{"compound": "NbPtAuZn", "space_group": "P4mm, no. 99", "method": "ML-r²SCAN", "mean interband ε″ (800–2500 nm)": 43}
{"compound": "Cr3Fe4IrPd3Rh33", "space_group": "C222, no. 21", "method": "ML-r²SCAN", "interband ε2 at 5 eV": 5.3}